Machine-learning estimates, not calculations

A complex of B replacing a Hf atom and Be substituting for Hf in monoclinic HfO2 (P21/c) was studied in ML-predicted HSE06, where its binding energy with the Fermi level at the conduction band's bottom equals -0.42 eV.

The C-on-O substitution with Be on the Al sublattice as its nearest neighbour in α-Al2O3 was studied in ML-estimated HSE06, where its stabilization energy of the pair in Be_Al(-1) + C_O(-2) → Be_Al–C_O(-3) equals -0.69 eV.

The C_Si-Fe_i pair in 4H-SiC was studied in surrogate HSE06, where its charge-neutral pair binding energy equals 0.91 eV.

Ta migration by the interstitial mechanism in ZrO2 (P42/nmc) (tetragonal, charge +2) was studied in ML-predicted r2SCAN, where its migration barrier equals 2.27 eV.

The K_Si-Na_i complex in diamond cubic Si (Fd-3m) was studied in surrogate HSE06 (remark: shallow levels aren't counted), where its E(0/-1) − E_VBM equals 0.72 eV.